ML estimates for real and hypothetical materials (not first-principles results).

crystal	space group	case	theory	remark	result
triclinic C14H12N6S2	P-1, #2	-	ML-r2SCAN	-	minimum lattice thermal conductivity 0.827 W/(m K)
Cu8SnS8	P-4m2	-	ML-r2SCAN	-	elastic constant (C11) 116 GPa
Mg4CdSe5	R3m	Cu on Cd's site	ML-r2SCAN+rVV10, against HSE06's band edges	-	defect's deepest level, from the nearer band edge 1.25 eV
tetragonal Mn5S4	I-42m, #121	-	ML-r2SCAN	-	plasmonic quality −ε1/ε2 at 633 nm 0.01
tetragonal Y16Ag3Bi32Au9	P-42m, #111	-	ML-r2SCAN+rVV10	-	volume 27.3 Å³ per atom
P4_2/mnm V8N (100) on a Pbam Bi2Al4O9 (001) substrate, coincidence cell 2	-	-	ML-r2SCAN+rVV10	-	shortest distance across 1.80 Å
alpha-UO2(OH)2	-	-	ML-r2SCAN	-	elastic constant (C11) 139 GPa
V28Zn3Pd	Amm2	-	ML-r2SCAN	-	wavelength (dip in reflectance) 463 nm
triclinic La4ScZnNi18	P-1, #2	-	ML-r2SCAN	-	net magnetic moment 0.170 μB per atom
monoclinic AlSI7	Pc, #7	-	ML-r2SCAN+rVV10 shifted to the HSE06 gap	-	onset of direct absorption at 10 per μm 2.74 eV
ZrV5Ni2	Immm	-	ML-r2SCAN	-	reflectance (dip in reflectance) 53.4 %
NiBi2O4	P4122	-	ML-r2SCAN+U and HSE06	-	largest thickness coupling k2 0.15 %
orthorhombic MoNiPt	Imm2, #44	-	ML-r2SCAN	-	universal anisotropy index 0.91
cubic LuSc3O6	Ia-3, #206	-	ML-r2SCAN	-	universal anisotropy index 0.064
orthorhombic LaRh3SiB	Cmcm, #63	-	ML-r2SCAN	-	daylight through a 10 nm film 24.8 %
orthorhombic HfMnSn	Pnma, #62	-	ML-r2SCAN	-	lowest plasma frequency 1.47 eV
Li4H8N2O2	P4/mmm	-	ML-r2SCAN+rVV10 shifted to the HSE06 gap	-	birefringence at 589 nm 0.038
MgLaB	Pmc21	-	ML-r2SCAN	-	volume 22.9 Å³ per atom
Pd2Ni4Zn3	P-3m1	-	ML-r2SCAN	-	permittivity at 633 nm (ε2) 17.2
Rb2Be3Se4	P2/c	-	ML-r2SCAN	-	hole density of states mass 2.15 m_e
monoclinic SrP2S6	C2/c, #15	-	ML-r2SCAN + spin-orbit coupling	-	conduction spin splitting coefficient α 0.0000 eV Å
rhombohedral CaSn9RuW9	R3m, #160	-	ML-r2SCAN	-	interband ε2 (2 eV) 21.2
orthorhombic Ba3Bi5	Cmcm, #63	-	ML-r2SCAN+rVV10	-	reflectance (633 nm) 50.5 %
rhombohedral AsPIr	R-3m, #166	-	ML-r2SCAN+rVV10	-	distance to the next valence band 0.363 eV
Hf4Fe3CuPd4Pt2	R-3m	-	ML-r2SCAN	-	permittivity at 633 nm (ε1) 1.6
tetragonal La3Au2In	P4/mmm, #123	-	ML-r2SCAN	-	colour CIELAB (L*) 82.2
LaY5Ag6	Cmmm	-	ML-r2SCAN	-	interband ε2 (1 eV) 23.2
CaAl2O4	Fd-3m	Al on Ca's site, in the growth that favours it most	ML-r2SCAN with HSE06 band edges	further charges may be stable	formation energy with Fermi level at valence band top (charge +1) -3.81 eV
monoclinic CaTa2O4	P2_1/c, #14	-	ML-r2SCAN+U shifted to the HSE06 gap	-	birefringence at 589 nm 1.12
orthorhombic Ti2Ir2PtSi5	Imm2, #44	-	ML-r2SCAN	-	interband ε2 (0.75 eV) 33.7
TaN-terminated TaN (10−11) (tungsten carbide type)/K (110) interface	-	-	ML-r2SCAN+rVV10	-	spacing 2.64 Å
tetragonal Y2RuGe8	P4/mmm, #123	-	ML-r2SCAN	-	density 6.84 g/cm³